Furthermore, CsPbI2.37Br0.63 exhibits an ML-estimated E_g of 2.27 eV.
The ML-estimated band gap of O6 Rb1 Sc1 Te2, for what it's worth, is 3.45 eV.